Surrogate-model predictions

1. ZrO2, Te_i in charge state 0, monoclinic: estimated r2SCAN migration barrier 1.92 eV
2. SiC, Cu interstitial [0], 3C: ML-r2SCAN migration barrier 1.41 eV